# Values estimated by a neural network for materials that may not exist

Calculations on K interstitial migration in CuKO12U2V2 [P21/c] (ion charge: 2, path: the easiest) with ML-HSE06 on a learned potential's paths yield a migration barrier of 0.56 eV. Calculations on CrLiO4Si [Pnma] with ML-r2SCAN+U yield a hole mass of 6.2 m_e. With ML-r2SCAN+U, we obtain for ordered Ba1.5Sr1.5Ga2O6 [P21/c] (at 300 K) an isotopically pure lattice thermal conductivity of 1.21 W/(m K). Calculations on BGa8MnSc16Sn [P4mm] with ML-r²SCAN yield a bulk modulus of 76 GPa. With ML-RPBE, we obtain for a (1 1 0)-oriented surface of Ag3GaO8Pd3 [C2/m] an adsorption energy of OH by RPBE of 0.85 eV. Calculations on Pnma NdScO3 (101) on top of I-42m Ag2ZnSnS4 (110) with ML-r2SCAN+rVV10 with HSE06 band edges (remark: 4f levels left out) yield a valence offset (film less substrate) of -1.46 eV. Calculations on an InP3/Ge (111) Schottky contact with ML-r²SCAN yield an interface energy of 0.58 J/m². With ML-r2SCAN+rVV10, we obtain for Au (111)/TiB (210) (remark: this method failed a lab check) a work of separation of 3.13 J/m². Calculations on an YRh5/AlN (0001) Schottky contact with ML-r²SCAN yield an interface energy of 1.05 J/m². With ML-r²SCAN, we obtain for a (10-10)-oriented surface of C4Hf2YZr [P63/mmc] a work function of 3.44 eV. Calculations on a Ge vacancy defect (VGe) in Be2GeS3 [Imm2] with ML-r2SCAN with HSE06 band edges (remark: further charges may be stable) yield a transition level above valence band (0/-1) of 0.26 eV. With ML-r2SCAN+rVV10, we obtain for the (112) surface of Na3TaS4 [Pnma] a surface energy of 0.38 J/m². Calculations on a (0 0 1)-oriented surface of CoRhSi [Pnma] with ML-r²SCAN yield a work function of 4.59 eV. With ML-r²SCAN, we obtain for N3Na6O6P2V [Cm] a mean electron mass of 8.8 electron masses. Calculations on a film of Pm-3m LuPd (100) on I-42m Cu2HgSiTe4 (001) with ML-r2SCAN+rVV10 (remark: this method failed a lab check) yield a work of separation of 2.33 J/m². With ML-r2SCAN+rVV10 with HSE06 band edges, we obtain for Pm-3m HoHg(110) on Pm-3m KZnF3(100) (remark: this method failed a lab check; 4f levels left out) an electron barrier of 0.87 eV. Calculations on C15H13FN2O [C2] with ML-r2SCAN+rVV10 yield a hole mass of 9.3 m_e. With ML-HSE06, we obtain for the (111) surface of Mg2Ge [Fm-3m] (from the bulk band edges) an ionization potential of 3.28 eV. Calculations on Nb3RhTe8 (2L) with ML-r2SCAN+rVV10 (remark: this method failed a lab check) yield a work of separation of 0.373 J/m². With ML-r2SCAN with hybrid band edges, we obtain for a-Si0.9Ca0.1O1.16N0.5 on top of 4H-SiC (remark: a learned potential made the glass; this method failed a lab check) an electron barrier of 2.35 eV. With ML-HSE06, we obtain for As-site Mo (MoAs) in As2O5 (diarsenic pentoxide) [P212121] (remark: further charges may be stable) a transition level above valence band (0/-1) of 3.70 eV. With ML-HSEsol, we obtain for KRb2Se4Ta [P212121] an estimated band gap of 2.98 eV. Calculations on AlFO5Si2 [P-1] with ML-r2SCAN+rVV10 yield a hole mass of 4.6 m_e. Calculations on GaH20AuC4N2 [C2/c] with ML-r2SCAN+rVV10 yield a mean lattice thermal conductivity with one isotope of each element at 300 K by the Boltzmann equation in r2SCAN of 1.09 W/(m K). With ML-r²SCAN, we obtain for CaFe9 [R-3m] an energy of formation of 0.10 eV per atom. With ML-r2SCAN+rVV10, we obtain for AgZn2InTe4 [I-42m] a static permittivity of 11.2. Calculations on Be7Co4SiZr3 [R-3m] with ML-r²SCAN yield a shear modulus of 83 GPa. Calculations on a-Ti0.45La0.24P0.21Zr0.1O1.98 with ML-r2SCAN+rVV10 (remark: a learned potential made the glass) yield a formation energy of -3.32 eV/atom. With ML-r²SCAN, we obtain for Ba2Cs6F12Pd [I4/mmm] (remark: without LO-TO splitting) a top optical phonon of 443 cm⁻¹. Calculations on Cr (110)/Y2Si2O7 (110) with ML-r2SCAN+rVV10 with HSE06 band edges yield an electron barrier of 1.89 eV. With ML-r2SCAN+rVV10 with HSE06 band edges, we obtain for C2/m Zn2V2O7(110) on P63/mmc WSe2(0001) a valence offset (film less substrate) of -2.97 eV. With ML-HSE06, we obtain for amorphous Sb79Sr21 oxide (remark: a learned potential made the glass) an estimated gap with tail states of 3.65 eV.